Properties predicted by machine learning for materials that may not exist (not first-principles results).

[ML-DFT-r2SCAN] LaTl2Sb8WN17 (space group Pmn21): E(VB) − E(VB−1) = 0.002 eV
[ML-r2SCAN+rVV10] C₁₄H₁₃NO₆Zn (space group P1̄, #2): E(VB) − E(VB−1) = 0.041 eV